These notes report only estimates from a machine-learned model of what the named methods would give, not calculations or measurements. Some random noise has been added.

ML-HSE06 predicts the pair stabilization energy (energy saved by combining two neutral defects into a neutral complex) for a defect pair in hexagonal La2O3 with the Cl_i defect next to a single vanadium interstitial to be about 4.3 eV.
ML-HSE06 | a single Ag adatom paired with substitutional Cu on the W site at nearest-neighbour distance in monolayer WS2 | neutral binding energy (referenced to the two isolated neutral defects, positive if pairing is favoured) | 2.19 eV
For the pair binding strength (energy by which the neutral pair lies below its separate neutral constituents) for the Sb-on-Ga substitution with a vacancy on the Ga sublattice as its nearest neighbour in GaN (P63mc), the ML-HSE06 value is 4.0 eV.
With the ML-HSE06 functional, the neutral-state binding energy for Zr on the Al sublattice and a single La atom replacing Al on neighbouring sites in θ-Al2O3 works out to about 0.3 eV.
ML-HSE06 puts the neutral binding energy (referenced to the two isolated neutral defects, positive if pairing is favoured) for the nearest-neighbour configuration of the P_O substitutional defect and an extra Pt atom between lattice sites in Sc2O3 (Ia-3) at 4.40 eV.
ML-HSE06 puts the neutral complex binding energy for bixbyite Sc2O3 containing Mo on the Sc sublattice and substitutional Br on the O site as nearest neighbours at 0.30 eV.
The table lists the ML-HSE06 binding energy (cost of moving the two defects far apart, all species neutral) for the 1NN complex of an extra vanadium atom between lattice sites with interstitial N in bulk 2H-WS2 as about 2.58 eV.
Applied to Ru on the B sublattice and Cd on the B sublattice on neighbouring sites in BN (F-43m), ML-HSE06 gives the neutral complex binding energy as 0.30 eV.
At the ML-HSE06 level, the pair binding energy for Zn on the Sc sublattice paired with substitutional F on the O site at nearest-neighbour distance in bixbyite Sc2O3 (remark: all defects neutral) is 4.7 eV.
Here the neutral-pair binding energy for a defect pair in InGaAs2 with a single Co interstitial next to one Cu atom in an interstitial position is given by ML-HSE06 as about 0.64 eV.
The ML-HSE06 number for the pair binding energy (neutral charge states, negative if unbound) of F at a site normally held by O and S on the O sublattice side by side in anatase TiO2 is 0.26 eV.
The ML-HSE06 functional places the binding energy (cost of moving the two defects far apart, all species neutral) for a pair of adjacent defects in LaAlO3 (R-3c) comprising a single Al vacancy and S at a site normally held by O at about 1.5 eV.
Turning to the nearest-neighbour pair of the S interstitial and the Na_i defect in Cu2O, the ML-HSE06 neutral complex binding energy amounts to 1.81 eV.
The neutral-pair binding energy for C on the Mg sublattice and the O monovacancy on neighbouring sites in MgO (Fm-3m), according to ML-HSE06, is 2.20 eV.
We report the ML-HSE06 binding energy (separated minus paired, all defects neutral) for the O_N substitutional defect directly beside As substituting for N in bulk hexagonal BN as 0.3 eV.
